Output of a DFT surrogate

With ML-r2SCAN+rVV10, we obtain for C11H13ClTc2O2 in P2_1, monoclinic an electron effective mass of 14.2 electron masses.
Calculations on Al13AsP10S3 in P3, trigonal with ML-r2SCAN+rVV10 yield an electron effective mass of 0.45 electron masses.
Calculations on H16C15N9O10 in Pban, orthorhombic with ML-HSE06 with spin-orbit coupling where it matters, over all directions yield an electron effective mass of 6.7 electron masses.
Calculations on K2ZrTeS2 in Cmcm, orthorhombic with ML-r2SCAN+rVV10 yield an electron effective mass of 0.71 electron masses.
With ML-r2SCAN, we obtain for AlIO4 in P1, triclinic an electron effective mass of 1.15 electron masses.
With ML-r2SCAN+rVV10, we obtain for CrNF3 in P-1 an electron effective mass of 21.3 electron masses.
With ML-r2SCAN+rVV10, we obtain for CoH16C14N6O4 in Pm an electron effective mass of 9.6 electron masses.
Calculations on Ag6TaNbSe8 in F-43m, cubic with ML-r2SCAN yield an electron effective mass of 1.70 electron masses.
With ML-r2SCAN, we obtain for Zr3TiSn4O12 in Pm an electron effective mass of 2.23 electron masses.
Calculations on LiZn2GaSe4 in P1 with ML-r2SCAN yield an electron effective mass of 0.188 electron masses.
Calculations on C32H32I2N4Pd in P-1, triclinic with ML-r2SCAN+rVV10 yield an electron effective mass of 10.0 electron masses.
With ML-r2SCAN+rVV10, we obtain for C16H14NPS2 in Pc, monoclinic an electron effective mass of 5.5 electron masses.
With ML-r2SCAN, we obtain for KLiWO4·H2O in Pbca an electron effective mass of 8.1 electron masses.
With ML-r2SCAN+rVV10, we obtain for C4H6N4O in P2_1/c, monoclinic an electron effective mass of 5.3 electron masses.
With ML-r2SCAN+U, we obtain for SrMn2VF8 in Cmmm, orthorhombic an electron effective mass of 0.58 electron masses.
With ML-r2SCAN+U, we obtain for Na2CuNiF6 in P2_1/c, monoclinic an electron effective mass of 9.7 electron masses.
With ML-r2SCAN, without spin-orbit coupling, over all directions, we obtain for Cs3Hg2Ge8BiAs2 in Cc, monoclinic an electron effective mass of 0.34 electron masses.
Calculations on PmSmMgSiO6 in P21 with ML-r2SCAN yield an electron effective mass of 1.87 electron masses.
Calculations on NaTlGa2Br8 in P-3 with ML-r2SCAN+rVV10 yield an electron effective mass of 0.74 electron masses.
Calculations on Rb2Se2S in Cmc2_1, orthorhombic with ML-r2SCAN+rVV10 yield an electron effective mass of 0.54 electron masses.
Calculations on ZnMnNiO4 in P4122 with ML-r2SCAN+U yield an electron effective mass of 1.49 electron masses.
Calculations on C19H14N2O4 in P-1, triclinic with ML-HSE06 with spin-orbit coupling where it matters, over all directions yield an electron effective mass of 6.8 electron masses.
With ML-r2SCAN+rVV10, we obtain for CaZnSe2 in P3m1, trigonal an electron effective mass of 0.193 electron masses.
Calculations on SrYGaO4 in P6_3cm, hexagonal with ML-r2SCAN, over all directions yield an electron effective mass of 0.45 electron masses.